Read every value below as a machine-learned estimate of what the stated method would give, not as a calculation or measurement. Some random noise has been added.

Modelling an interface holding a sheet density of 7.9e14 O atoms per cm² between Rh (001) and zircon-type ScPO$_4$ (100) (remark: this method failed a lab check: a work of adhesion's change between two substrates) with ML-predicted r2SCAN+rVV10, one finds that the interfacial work of separation (both surfaces relaxed, impurity retained by the one that binds it more strongly) is about 0.84 J m⁻².
For reference, the ML-predicted r²SCAN relaxed work of separation for Au (111) bonded to C40-type TaSi$_2$ (10$\bar{1}$1) with 9.0e14 atoms/cm² of Si in between (remark: not checked against measurements) is 1.4 J m⁻².
The value we adopt for the ML-predicted r2SCAN+rVV10 relaxed separation work (lower of the values for leaving the impurity on the film or on the substrate) of Au (001) on α-MoB-type WB (112) with F at a dose of 1.2e15 cm^-2 where the two meet (remark: this method has passed no lab check, and failed one on pairs that react) is 0.4 J m⁻².
Note that the ML-predicted r²SCAN separation energy per unit area (after relaxation, impurity kept on the side that minimizes the energy) for thortveitite-type Y$_2$Si$_2$O$_7$ (110) covered first with 5.0 S atoms per square nanometre and then with Pt$_3$Sn (111) (remark: not checked against measurements) is 0.29 J m⁻².
The ML-predicted r2SCAN+rVV10 relaxed separation work for the In (101)/aluminium diboride-type MgB$_2$ (10$\bar{1}$1) stack with O at 4.4 atoms per nm² between the layers (remark: this method has passed no lab check, and failed one on pairs that react) is 0.96 J m⁻².
